Estimates, from a fitted model

For each compound: ML-estimated Young's modulus [GPa]; ML-estimated Debye temperature Θ_D [K]
ZrNb2: 65, 200
Hf4Ti2Sn3C3: 220, 370
BaZr3CoSiC3: 200, 430
GeMo5As2: 270, 410
BeV: 220, 660
Hf0.2Zr0.8C0.98: 410, 660
Ti0.1W0.9C: 590, 640
Cs0.99K0.01 [Im-3m]: 1.9, 40